According to ML-r2SCAN+rVV10, glassy 85.1ZrO2-14.9Ta2O5 (mol%) (remark: a learned potential made the glass) has a Young's modulus of 128 GPa.

According to ML-r2SCAN+rVV10, glassy 74.6ZnO-8.1Ga2O3-17.3SnO2 (mol%) (remark: a learned potential made the glass) has a Young's modulus of 103 GPa.

At the ML-r2SCAN+rVV10 level, glassy 74.9SiO2-11.7Al2O3-13.4TiO2 (mol%) (remark: a learned potential made the glass) shows a Young's modulus of 72 GPa.

At the ML-r2SCAN+rVV10 level, amorphous P67Ta23Ge10 oxide (remark: a learned potential made the glass) shows a Young's modulus of 64 GPa.

At the ML-r2SCAN+rVV10 level, glassy 43.1ZnO-30.8SnO2-23.6ZrO2-2.6Sc2O3 (mol%) (remark: a learned potential made the glass) shows a Young's modulus of 118 GPa.

According to ML-r2SCAN+rVV10, glassy 58.1ZnO-30.2ZrO2-11.7Ga2O3 (mol%) (remark: a learned potential made the glass) has a Young's modulus of 105 GPa.

According to ML-r2SCAN+rVV10, glassy 35.2Ta2O5-24.8La2O3-40ZrO2 (mol%) (remark: a learned potential made the glass) has a Young's modulus of 98 GPa.

At the ML-r2SCAN+rVV10 level, glassy Zr53Te30Ga17 (remark: a learned potential made the glass) shows a Young's modulus of 72 GPa.

At the ML-r2SCAN+rVV10 level, glassy In31Te21Se48 (remark: a learned potential made the glass) shows a Young's modulus of 27.9 GPa.

At the ML-r2SCAN+rVV10 level, glassy Si0.67Al0.26B0.07O0.995N0.56 (remark: a learned potential made the glass) shows a Young's modulus of 138 GPa.

According to ML-DFT (r2SCAN), amorphous Al73Ta27 (remark: a learned potential made the glass; the modulus is about 15% above a fully relaxed glass's) has a Young's modulus of 138 GPa.

According to ML-r2SCAN+rVV10, glassy 48GeO2-39ZnO-13ZrO2 (mol%) (remark: a learned potential made the glass) has a Young's modulus of 85 GPa.

According to ML-r2SCAN+rVV10, glassy Si0.96La0.04O0.557N0.949 (remark: a learned potential made the glass) has a Young's modulus of 183 GPa.

According to ML-r2SCAN+rVV10, glassy 68.7HfO2-20.5B2O3-10.8GeO2 (mol%) (remark: a learned potential made the glass) has a Young's modulus of 109 GPa.

According to ML-r2SCAN+rVV10, glassy Sb21In9Se70 (remark: a learned potential made the glass) has a Young's modulus of 21.0 GPa.

At the ML-r2SCAN+rVV10 level, amorphous Si51Mg29B20 oxynitride with 6% N (remark: a learned potential made the glass) shows a Young's modulus of 78 GPa.